Neural-network predictions for possibly hypothetical materials (not simulated directly):

Within ML-HSE06 + spin-orbit coupling, the GaAs/In$_{0.5}$Ga$_{0.5}$As$_{0.9375}$P$_{0.0625}$ heterojunction on AlP$_{0.3125}$Sb$_{0.6875}$(001) (remark: this method failed a lab check) is found to have an electron barrier from the first layer into the second of -0.15 eV. the Ge$_{0.375}$Si$_{0.625}$/Al$_{0.1875}$Ga$_{0.8125}$As$_{0.75}$P$_{0.25}$ heterojunction on Si(110) was studied in ML-HSE06 + spin-orbit coupling (remark: this method failed a lab check), where its electron barrier from the first layer into the second equals 0.28 eV. Within ML-HSE06 + spin-orbit coupling, the Al$_{0.375}$Ga$_{0.625}$As$_{0.5625}$Sb$_{0.4375}$/Al$_{0.625}$In$_{0.375}$As heterojunction on Al$_{0.25}$Ga$_{0.75}$Sb(001) (remark: this method failed a lab check) is found to have an electron barrier from the first layer into the second of 0.00 eV. the Mg$_{0.9375}$Hg$_{0.0625}$Se/Ga$_{0.5}$In$_{0.5}$As heterojunction on GaAs$_{0.5625}$Sb$_{0.4375}$(001) was studied in ML-HSE06 + spin-orbit coupling (remark: this method failed a lab check), where its electron barrier from the first layer into the second equals -0.76 eV. Within ML-HSE06 + spin-orbit coupling, the MgSe$_{0.125}$S$_{0.875}$/In$_{0.1875}$Al$_{0.625}$Ga$_{0.1875}$P heterojunction on GaAs(001) (remark: this method failed a lab check) is found to have an electron barrier from the first layer into the second of -0.45 eV. the Hg$_{0.5625}$Cd$_{0.0625}$Mg$_{0.375}$Te/CdTe$_{0.6875}$Se$_{0.3125}$ heterojunction on MgS(001) was studied in ML-HSE06 + spin-orbit coupling (remark: this method failed a lab check), where its electron barrier from the first layer into the second equals 0.07 eV. Within ML-HSE06 + spin-orbit coupling, the AlP$_{0.5}$As$_{0.5}$/GaAs heterojunction on InAs(001) (remark: this method failed a lab check) is found to have an electron barrier from the first layer into the second of -0.30 eV. Within ML-HSE06 + spin-orbit coupling, Si0.9375Ge0.0625/CdS0.4375Se0.5625 on Si0.75Ge0.25(110) (remark: this method failed a lab check) is found to have an electron barrier from the first layer into the second of -0.34 eV. Within ML-HSE06 + spin-orbit coupling, the Ga$_{0.1875}$In$_{0.8125}$As/Cd$_{0.5}$Hg$_{0.5}$S heterojunction on GaSb(001) (remark: this method failed a lab check) is found to have an electron barrier from the first layer into the second of -0.05 eV. Si0.15625Ge0.84375/Ge on Si0.5Ge0.5(001) was studied in ML-HSE06 + spin-orbit coupling (remark: this method failed a lab check), where its electron barrier from the first layer into the second equals 0.03 eV. the GaSb$_{0.25}$As$_{0.75}$/MgSe$_{0.0625}$S$_{0.9375}$ heterojunction on GaAs(001) was studied in ML-HSE06 + spin-orbit coupling (remark: this method failed a lab check), where its electron barrier from the first layer into the second equals 0.48 eV. GaAs0.875P0.125/GaAs0.3125P0.6875 on GaAs(001) was studied in ML-HSE06 + spin-orbit coupling (remark: this method failed a lab check), where its electron barrier from the first layer into the second equals 0.11 eV.